# Machine-learning estimates for known or invented materials

With ML-r²SCAN+rVV10 with HSE06 band edges, we obtain for Cu(001) on MgCO3(10−14) (calcite structure) an n-type SBH of 2.53 eV.
Calculations on a Fe4Co2IrPt(001) slab (No. 59) with ML-r²SCAN yield an E_vac − E_F of 4.85 eV.
Calculations on Sr2TiHfAs4 (No. 10) with ML-r²SCAN+rVV10 yield a predicted E_gap of 0.00 eV.
With ML-r²SCAN+rVV10 with HSE06 band edges, we obtain for I-4 Zr3Te(110) on Cmc21 SrBi2Ta2O9(100) (remark: this method failed a lab check) an n-type SBH of 0.67 eV.
With ML-HSE06, we obtain for Ca10Ge5Se8S12 (No. 60) an electronic contribution to the dielectric constant of 5.39.
With ML-r²SCAN+U, we obtain for AgMgCo2F8 (Cmmm) a hole effective mass of 7.2 mₑ.
Calculations on amorphous Zr–C–N (26 at.% Zr, 36 at.% C and 38 at.% N, 3.070 g/cm3) with ML-r²SCAN+rVV10 (remark: a learned potential made the glass) yield a per-atom formation energy of -0.56 eV/atom.
With ML-r²SCAN and HSE06, we obtain for YAl7Te16O44 (No. 1) an electronic contribution to the dielectric constant of 3.92.